Output of a DFT surrogate for possibly hypothetical materials (not simulated directly):

[ML-r2SCAN meta-GGA] NaAu3Hf2O6 [C2/m], (100) surface: ionization energy = 5.13 eV
[ML-r2SCAN meta-GGA] orthorhombic NiBa3P2 [Pnma], (111) facet: ionization energy = 1.83 eV
[ML-r2SCAN meta-GGA] orthorhombic Ba3O2Te [Pmmn], (001) facet: ionization energy = 3.49 eV
[ML-r2SCAN+rVV10] orthorhombic MgK2GeTe4 [Fddd], (103) facet: ionization energy = 4.65 eV
[ML-r2SCAN+rVV10] Cd4BeS5 [I-4], (210) surface: ionization energy = 6.36 eV
[ML-r2SCAN+rVV10] monoclinic In5KSe8 [P2], (001) facet: ionization energy = 4.04 eV
[ML-r2SCAN+rVV10] tetragonal SnSb [P4/n], (121) facet: ionization energy = 4.72 eV
[ML-r2SCAN+rVV10] rhombohedral GaSeCl [R3m], (11-20) facet: ionization energy = 6.78 eV